According to ML-HSE06, (AsO)F·3HF in R3, no. 146 has a predicted energy band gap of 6.86 eV.
According to ML-HSE06, Se11H15I5O6 in P2_1, no. 4 has a predicted energy band gap of 1.86 eV.
According to ML-HSE06, C18H8F16I2N4 in P-1, no. 2 has a predicted energy band gap of 3.80 eV.
At the ML-HSE06 level, Rb2LiBe2As2H12 in R-3m, no. 166 shows a predicted energy band gap of 3.45 eV.
At the ML-HSE06 level, In2GeS in I-42d shows a predicted energy band gap of 0.65 eV.
According to ML-DD-r²SCANH, C11H10O2 in Pm has a predicted energy band gap of 5.09 eV.
According to ML-HSE06, Mn2Te in C2/m has a predicted energy band gap of 0.29 eV.
At the ML-HSE06 level, Cs3Na3MnGaO9 in P6_3/mmc, no. 194 shows a predicted energy band gap of 0.99 eV.
According to ML-HSE06, CuMg30MnO32 in P4/mmm, no. 123 has a predicted energy band gap of 1.74 eV.
At the ML-HSE06 level, Rb2Zn(CN)4 in C2/m, no. 12 shows a predicted energy band gap of 7.01 eV.
According to ML-HSE06, RaU(PO4)2 in C2/c, no. 15 has a predicted energy band gap of 3.46 eV.
At the ML-HSE06 level, Bi4GeS7 in P-3m1, no. 164 shows a predicted energy band gap of 1.17 eV.
At the ML-HSE06 level, MgPtO3 in P2_1/c, no. 14 shows a predicted energy band gap of 3.38 eV.
According to ML-HSE06, CuHgSeOs in P4/nmm, no. 129 has a predicted energy band gap of 0.00 eV.
According to ML-HSE06, RbTl2GaF6 in P2_1/c, no. 14 has a predicted energy band gap of 5.67 eV.
At the ML-HSE06+D3 level, AlAsS4 in I-4, no. 82 shows a predicted energy band gap of 2.86 eV.
According to ML-HSE06, Pt4Ge3Sb2Te3 in P1, no. 1 has a predicted energy band gap of 0.25 eV.
At the ML-HSE06 level, CaMg3Bi2As4 in Fm-3, no. 202 shows a predicted energy band gap of 0.08 eV.
At the ML-HSE06 level, KTlTcF6 in P-31c, no. 163 shows a predicted energy band gap of 4.34 eV.
At the ML-HSE06 level, ordered Mg0.25Zn0.75Te in P-4m2, no. 115 shows a predicted energy band gap of 2.43 eV.
According to ML-HSE06, CdGa4Sb4Te in P2_1, no. 4 has a predicted energy band gap of 0.92 eV.
According to ML-HSE06, Sr5Bi2O2 in C2/m, no. 12 has a predicted energy band gap of 1.28 eV.
At the ML-HSE06 level, Al4GeO8 in P4_2/nnm, no. 134 shows a predicted energy band gap of 5.56 eV.
At the ML-HSE06 level, Li3Y13Ti6N9O17 in I-4c2, no. 120 shows a predicted energy band gap of 0.03 eV.